orthorhombic RbO(011) grown on antifluorite Li₂O(111) / ML-r²SCAN+rVV10 with HSE06 band edges / CBO (film − the substrate): -1.05 eV
cubic PbTe(100) grown on orthorhombic PbBr₂(001) / ML-r²SCAN+rVV10 with HSE06 band edges / CBO (film − the substrate): -0.93 eV
orthorhombic Ta₃N₅(001) grown on orthorhombic La₃TaO₇(110) / ML-r²SCAN+rVV10 with HSE06 band edges / CBO (film − the substrate): -1.27 eV
monoclinic YNbO₄(221̄) grown on orthorhombic SiSe₂(110) / ML-r²SCAN+rVV10 with HSE06 band edges / CBO (film − the substrate): 1.06 eV
I41/amd ThSiO4(100) on Fm-3m Na2S(110) / ML-r²SCAN+rVV10 with HSE06 band edges / CBO (film − the substrate): 1.34 eV
cubic Bi₄Si₃O₁₂(110) grown on pyrochlore Gd₂Sn₂O₇(110) / ML-r²SCAN+rVV10 with HSE06 band edges (remark: 4f levels left out) / CBO (film − the substrate): 0.73 eV
Fm-3m Rb2PtCl6(111) on P-4m2 AlInP2(112) [zincblende (110)], fit 2 / ML-r²SCAN+rVV10 with HSE06 band edges / CBO (film − the substrate): -0.85 eV
R-3m LiRhO2(10-14) on R-3m Sb2Te3(0001) / ML-r²SCAN+rVV10 with HSE06 band edges / CBO (film − the substrate): 2.39 eV
Fddd BaAu2P4(001) on Pnma LaYO3(100) / ML-r²SCAN+rVV10 with HSE06 band edges / CBO (film − the substrate): -2.81 eV
SiO₂(001) [P4₁2₁2] grown on α-CdP₂(100) / ML-r²SCAN+rVV10 with HSE06 band edges / CBO (film − the substrate): 2.03 eV
cubic CdF₂(110) grown on orthorhombic ZnSiN₂(100), lattice match 2 / ML-r²SCAN+rVV10 with HSE06 band edges / CBO (film − the substrate): -2.82 eV
orthorhombic Pb₃O₄(110) grown on orthorhombic BaNb₂O₆(010) / ML-r²SCAN+rVV10 with HSE06 band edges / CBO (film − the substrate): -1.03 eV
orthorhombic RuGa₂(001) grown on hexagonal Sc₂O₂S(0001) / ML-r²SCAN+rVV10 with HSE06 band edges / CBO (film − the substrate): -0.43 eV
cation-ordered rock-salt Li₃NbO₄(110) grown on tetragonal Bi₂O₂Se(103) / ML-r²SCAN+rVV10 with HSE06 band edges / CBO (film − the substrate): 2.42 eV
cubic GaP(110) grown on tetragonal AlInAs₂(112) [zincblende (110)] / ML-r²SCAN+rVV10 with HSE06 band edges / CBO (film − the substrate): 0.60 eV
rhombohedral RbLaO₂(101̄4) grown on orthorhombic MoO₃(100) / ML-r²SCAN+rVV10 with HSE06 band edges / CBO (film − the substrate): 3.77 eV